{"compound": "Ti(11-20)–ML BiOBr interface", "method": "ML-r2SCAN+rVV10", "rigid work of separation [J/m²]": 1.77}
{"compound": "Cu2SiTe3", "space_group": "Pnma", "system": "(010) surface", "method": "ML-r²SCAN", "E_vac − E_VBM [eV]": 4.67}